Machine-learning estimates, not calculations

According to estimated HSE06, Hf on Cu's site next to W on Cu's site in cuprite Cu2O has a pair binding energy at total charge +2 of -0.3 eV.
According to estimated HSE06, Ni occupying one Ge site as a nearest neighbour of substitutional S on the Ge site in diamond-cubic Ge has a binding energy when E_F lies at the conduction band's bottom of 0.97 eV.
At the surrogate HSE06 level, one Fe atom in place of a host Zr atom in the first coordination shell of one La atom in place of a host Hf atom in HfZrO4 (space group Pc) (an ordered alloy) (remark: shallow levels aren't counted) shows a transition level below conduction band (-1/-2) of 4.1 eV.
According to estimated HSE06, the first-neighbour pair formed by Cd at a site normally held by Ga and the Be-on-Ga substitution in β-Ga2O3 (remark: shallow levels aren't counted) has a -1/-2 thermodynamic level below the CBM of 2.44 eV.
At the estimated r2SCAN level, P_O with a neighbouring V_O carrying total charge +1 in monoclinic HfO2 shows a migration energy of 2.59 eV.
According to estimated HSE06, a complex of Si at a Zn site and a Sn atom occupying a Zn site in zinc-blende ZnS (space group F-43m) has an association energy for Si_Zn(0) + Sn_Zn(0) → Si_Zn–Sn_Zn(0) of 0.71 eV.
According to ML-predicted HSE06, a single Ge atom replacing Al as a nearest neighbour of the Ni_i defect in alpha-Al2O3 (space group R-3c) (remark: shallow levels aren't counted) has a transition level above valence band (-1/-3) of 7.46 eV.
According to ML-predicted HSE06, a Pd_C substitution paired with a Mn_i interstitial in C (space group Fd-3m) (remark: shallow levels aren't counted) has a transition level below conduction band (0/-1) of 1.32 eV.